ML-DFT-r2SCAN gives ZnNiLa2 (No. 38) a plasma frequency of 3.31 eV.

ML-DFT-r2SCAN gives PdIn2LuLa4 (No. 119) a plasma frequency of 2.34 eV.